Pd₄Ge (I4/m)
functional: ML-r2SCAN meta-GGA
bulk resistivity at room temperature: 9.3 μΩ cm

Y₃PbC (Pm-3m)
functional: ML-PBEsol + spin-orbit coupling
bulk resistivity at room temperature: 35.4 μΩ cm

PdRh2Te6 (P-31m)
functional: ML-r2SCAN meta-GGA
bulk resistivity at room temperature: 36.7 μΩ cm

Hf₃ScTiSb₂ (I-4)
functional: ML-r2SCAN meta-GGA
bulk resistivity at room temperature: 122 μΩ cm

Y7Am6In2NO13 (Fm-3m)
functional: ML-r2SCAN meta-GGA
bulk resistivity at room temperature: 85 μΩ cm

LaMg11Rh (C2/m)
functional: ML-r2SCAN meta-GGA
bulk resistivity at room temperature: 26.9 μΩ cm

Ca₄YMg₅Fe₂Co (Immm)
functional: ML-r2SCAN meta-GGA
bulk resistivity at room temperature: 47 μΩ cm

Ba3CaMoIr3 (P4mm)
functional: ML-r2SCAN meta-GGA
bulk resistivity at room temperature: 54 μΩ cm

ZrIr2Ta2 (Pmm2)
functional: ML-DFT (PBEsol)
bulk resistivity at room temperature: 29.8 μΩ cm

Sc₁₄Be₄PdPt₈Au₇ (Amm2)
functional: ML-r2SCAN meta-GGA
bulk resistivity at room temperature: 45.9 μΩ cm

Sr₂Au₂Mg (P4/mbm)
functional: ML-r2SCAN meta-GGA
bulk resistivity at room temperature: 29.1 μΩ cm

NdAlInGa₇Co (P3m1)
functional: ML-PBEsol + spin-orbit coupling
bulk resistivity at room temperature: 29.9 μΩ cm

CaNiRuB2 (Fdd2)
functional: ML-PBEsol + spin-orbit coupling
bulk resistivity at room temperature: 53 μΩ cm

Mg₁₀Zr₃Zn₁₂Au₂ (P4/mmm)
functional: ML-DFT (PBEsol)
bulk resistivity at room temperature: 20.4 μΩ cm

V₁₀Ge₆N (P-31m)
functional: ML-r2SCAN meta-GGA
bulk resistivity at room temperature: 93 μΩ cm

ordered Zr₂Zn₂In₀.₄Ga₀.₆ (Cmmm)
functional: ML-r2SCAN meta-GGA
bulk resistivity at room temperature: 67 μΩ cm

FeTaC₂ (R-3m)
functional: ML-PBEsol + spin-orbit coupling
bulk resistivity at room temperature: 40.1 μΩ cm

Tm₂Mo₂Si₂C (C2/m)
functional: ML-r2SCAN meta-GGA
bulk resistivity at room temperature: 41.7 μΩ cm

GaSiMo₈ (Pbcn)
functional: ML-r2SCAN meta-GGA
bulk resistivity at room temperature: 26.6 μΩ cm

Pd₅CuIn₂ (Pbam)
functional: ML-r2SCAN meta-GGA
bulk resistivity at room temperature: 9.0 μΩ cm

ZrHf₅N₆ (P4₂/nmc)
functional: ML-r2SCAN meta-GGA
bulk resistivity at room temperature: 18.0 μΩ cm

Y6Zr5Ti5N16 (Fm-3m)
functional: ML-DFT (PBEsol)
bulk resistivity at room temperature: 37.3 μΩ cm

LuFe₁₄Ni₇Sn₂Ge₁₀ (P4/nmm)
functional: ML-r2SCAN meta-GGA
bulk resistivity at room temperature: 63 μΩ cm

Ba3PdAs (P21/c)
functional: ML-r2SCAN meta-GGA
bulk resistivity at room temperature: 195 μΩ cm

LiRu₇ (P-3m1)
functional: ML-r2SCAN meta-GGA
bulk resistivity at room temperature: 14.6 μΩ cm

Y₂Zr₅C₃N₃ (R3m)
functional: ML-DFT (PBEsol)
bulk resistivity at room temperature: 22.3 μΩ cm

TcN₂ (P2₁/c)
functional: ML-r2SCAN meta-GGA
bulk resistivity at room temperature: 40.6 μΩ cm

Ti2CTe (Pmma)
functional: ML-r2SCAN meta-GGA
bulk resistivity at room temperature: 39.3 μΩ cm

YRh₆Ge₄ (P-6m2)
functional: ML-r2SCAN meta-GGA
bulk resistivity at room temperature: 30.5 μΩ cm

Fe₄AgAl₅ (P6mm)
functional: ML-r2SCAN meta-GGA
bulk resistivity at room temperature: 38.7 μΩ cm

Pr₂Sn₁₄Pd₄Rh₅ (C2/m)
functional: ML-r2SCAN meta-GGA
bulk resistivity at room temperature: 52 μΩ cm

Sc₆ZnGaC₂ (Fm-3m)
functional: ML-DFT (PBEsol)
bulk resistivity at room temperature: 74 μΩ cm